Values estimated by a neural network for real and hypothetical materials (not calculations).

| Crystal | Symmetry | Theory | Modulus of rigidity [GPa] |
|---|---|---|---|
| BiTi3TaO10 | Imma | ML-r2SCAN+U | 95 |
| trigonal RbNb6S8 | No. 147 | ML-r²SCAN | 64 |
| rhombohedral Cu3AlRuRh3Te16 | No. 148 | ML-r2SCAN+rVV10 | 41.6 |
| Cd3Mg2Bi | Amm2 | ML-r2SCAN+rVV10 | 11.5 |